Estimates, from a fitted model

Columns: ML-estimated microhardness [GPa]; ML-estimated volume per atom [Å³]; ML-estimated thermal conductivity [W/mK]
ScSiRu5C2: 9.7, 12.43, 14
FeMg₄: 2.12, 19.92, 17
PrOs0.5Si2.5C: 8.6, 16.02, 11
SrMgO2: 7.0, 13.43, 5.7
In0.98Ge0.02: 0.309, 26.1, 53
Al₉.₆Co₁₃.₂Cu₁₆.₈Fe₂₀.₄Ni₄₀: 2.57, 11.63, 50
Pd₅IrZr₂B: 6.6, 14.82, 11
IrB: 14.6, 10.27, 35